{"formula": "SrCaFeF7", "sg": "P2/c, #13", "xc": "ML-r2SCAN+U", "energy offset ΔE to the next same-spin valence band [eV]": 0.001}
{"formula": "Ca3Hf2PuN6", "sg": "C2/m, #12", "xc": "ML-DFT (r2SCAN)", "energy offset ΔE to the next same-spin valence band [eV]": 0.027}